This document contains no calculations or measurements, only machine-learned estimates of what each named method would give. Some random noise has been added.

For the Sb (0001)/NiSi (011) junction incorporating 10.1 atoms of sulfur per square nanometre (remark: not checked against measurements), the ML-predicted r²SCAN relaxed work of separation (impurity left on the energetically preferred surface) is about 0.16 J m-2.
In the case of the Pb (111)/V-terminated V2AlC (0001) interface after the addition of 5.4e14 hydrogen atoms per square centimetre (remark: this method has passed no lab check, and failed one on pairs that react), the relaxed film-substrate work of separation from ML-predicted r²SCAN+rVV10 is about 1.87 J m-2.
For an overlayer of RuAl (110) on Y-terminated YB2 (11-21) with zirconium at 12.5 atoms per nm² at the buried interface (remark: not checked against measurements), we find the ML-predicted r²SCAN relaxed work of adhesion to be 2.2 J m-2.
The short answer is that the ML-predicted r²SCAN+rVV10 relaxed work of separation (cost per unit area of detaching the film, with the impurity on the more favourable face) for Pd (111) deposited over zirconium at 0.55 monolayer coverage on polar orthorhombic hafnia-structured ZrO2 (110) (remark: this method failed a lab check: a work of adhesion's change between two substrates) is about 1.78 J m-2.
